Surrogate-model predictions

ML-predicted r2SCAN+rVV10 gives the orthorhombic HfSi (210)/orthorhombic NiGe (101) interface a work per unit area to separate the interface into two free surfaces of 2.85 J/m^2.